compound; method; remark; ideal work of separation with unrelaxed surfaces [J/m²]
crystalline PtC on ZrO2; ML-DFT (r2SCAN); a learned potential made the glass; 1.94
Cd3Ru on amorphous ZrO2; ML-DFT (r2SCAN); a learned potential made the glass; 0.59
InSi3 on HfO2; ML-DFT (r2SCAN); a learned potential made the glass; 1.45
crystalline Ti3Mo on Al2O3, with 4.5 O/nm² at the interface; ML-DFT (r2SCAN); a learned potential made the glass; 2.70
Ba3Zr on ZrO2; ML-DFT (r2SCAN); a learned potential made the glass; 3.09
La3Ti on SiO2; ML-DFT (r2SCAN); a learned potential made the glass; 2.94
Sc3Mo on HfO2; ML-DFT (r2SCAN); a learned potential made the glass; 3.91
AuTi on HfSiO4, with 7 O/nm² at the interface; ML-DFT (r2SCAN); a learned potential made the glass; 2.38
GaNb on ZrO2; ML-DFT (r2SCAN); a learned potential made the glass; 1.29
CdNi on SiO2; ML-DFT (r2SCAN); a learned potential made the glass; 0.14
crystalline ScTiC2 on amorphous HfO2; ML-DFT (r2SCAN); a learned potential made the glass; 3.87
crystalline LuY on HfSiO4; ML-DFT (r2SCAN); a learned potential made the glass; 3.81